Crystal	Space group	Theory	Result
In2GeHC2F7	C2/m	ML-r2SCAN+rVV10	m_e* 0.99 m_0
AlF₆InV	P312, trigonal	ML-r2SCAN+U	predicted band gap 2.35 eV